1. Re(0001) coating on Ta2Si(101): ML-r2SCAN+rVV10 (remark: this method failed a lab check) work of separation W_sep 5.0 J/m²
2. Cu(111) coating on ZrSi(210): ML-r2SCAN+rVV10 (remark: this method failed a lab check) work of separation W_sep 2.9 J/m²